| formula | space group | case | theory | remark | result |
|---|---|---|---|---|---|
| Na9NS3 | Pm-3m | - | ML-DFT-r2SCAN | - | birefringence 0.000 |
| Sr2LaAlO5 | P21 | - | ML-DFT-r2SCAN | - | highest polar longitudinal frequency 812 cm-1 |
| ordered Cs0.5Rb0.5YS2 | P-6m2 | - | ML-r2SCAN+rVV10 | - | distance to the next conduction band 0.21 eV |
| Rb2SiO3 | P21/c | - | ML-DFT-r2SCAN | - | widest phonon gap 177 cm-1 |
| La2Au5Cr8Si2 | Cmmm | - | ML-DFT-r2SCAN | - | mean sound speed 2.55 km/s |
| CsRb2HS | P4/mmm | - | ML-r2SCAN+rVV10 | - | estimated least direct gap 2.66 eV |
| Ra2GeO4 | Fddd | O self-interstitial, Δμ at the growth limit of lowest defect ΔH_f | ML-r2SCAN with HSE06 band edges | further charges may be stable | formation energy with Fermi level at valence band top (charge +2) 0.86 eV |
| Lu2Ti2CrSbTe12 | P-31m | - | ML-r2SCAN+rVV10 | - | cohesive energy with spin-orbit coupling 3.63 eV/atom |
| Ra2(CN2)IF | Cm | - | ML-r2SCAN+rVV10 shifted to the HSE06 gap | - | Abbe number 32.1 |
| Pa(HAsO3)2 | P-3m1 | - | ML-r2SCAN+rVV10 | - | electron mass (in the ab plane) 6.5 m_e |
| Y4MgOSe6 | P63mc | - | ML-r2SCAN and PBEsol+U | - | highest polar longitudinal frequency 451 cm-1 |
| B2Se2S | Pm | - | ML-r2SCAN+rVV10 and r2SCAN | - | largest harvesting figure 0.92 GPa |
| Ta3Te8 | C2/m | - | ML-DFT-r2SCAN | - | colour CIELAB (L*) 68.5 |
| Cs5Na3AgTe6As5 | R-3m | - | ML-r2SCAN+rVV10 and r2SCAN | - | hole polaron mass 2.25 m_e |
| Sc2ZnIn2 | C2/m | - | ML-DFT-r2SCAN | - | hydrostatic bulk modulus 73 GPa |
| Ba5Ge14As2 | P21/c | - | ML-DFT-r2SCAN | - | widest phonon gap 14 cm-1 |